# Output of a DFT surrogate for known or invented materials (not simulated directly)

With ML-DFT-r2SCAN, we obtain for ScSbGe2S6 [C2/c] an electron effective mass of 0.9 m₀.
Calculations on palladium containing dissolved niobium at 400 kelvin with ML-DFT-r2SCAN yield a Gibbs energy of GB segregation of -0.1 eV.
With ML-r²SCAN+rVV10 with HSE06 band edges, we obtain for a nitrogen-on-manganese substitution (N_Mn) in Cs2Mn3Te4 [No. 33] (in the growth that favours it most) (remark: further charges may be stable) a formation energy with the Fermi level at midgap of 2.8 eV.
With ML-r²SCAN+rVV10, we obtain for the (11-2) surface plane of GdN3Na2Si [No. 12] a surface formation energy of 1.0 J m⁻².
Calculations on Hf2AlGe [Amm2] with ML-DFT-r2SCAN yield a rigidity modulus of 80 GPa.
Calculations on GaSi2Y2 [No. 47] with ML-DFT-r2SCAN yield a bulk resistivity at room temperature of 32 micro-ohm cm.
With ML-DFT-r2SCAN, we obtain for AlLiPd9Pt11Sn6 [No. 187] a bulk modulus B of 183 GPa.
Calculations on KRbMn4Co2O12 [P-1] with ML-r²SCAN+U (remark: without LO-TO splitting) yield a highest Γ-point phonon frequency of 680 cm^-1.
Calculations on non-crystalline Zr0.67Hf0.2Al0.13O1.935 with ML-r²SCAN+rVV10 (remark: a learned potential made the glass) yield a mass per unit volume of 6.1 g/cm³.
With ML-DFT-r2SCAN, we obtain for Ba2Cu6ZnNi [P4/mmm] an estimated energy gap of 0.0 eV.
With ML-DFT-HSE06, we obtain for layered perovskite F4K2Zn a clamped-ion dielectric permittivity ε(∞) of 2.0.
With ML-r²SCAN+U, we obtain for TlSr2CoO5 [Cmc21] an estimated energy gap of 1.6 eV.
Calculations on InO32Sb7V8 [No. 8] with ML-rev-vdW-DF2 yield an enthalpy of formation of -2.0 eV/atom.
With ML-DFT-r2SCAN, we obtain for Be3Cs2Pd6 [No. 147] an estimated energy gap of 0.0 eV.
Calculations on F3K2O2V [No. 62] with ML-r²SCAN+U yield a rigidity modulus of 17 GPa.
Calculations on non-crystalline Bi0.79N0.06O0.04H0.11 (2.115 g/cm3) with ML-r²SCAN+rVV10 (remark: a learned potential made the glass) yield a Young's modulus of 35 GPa.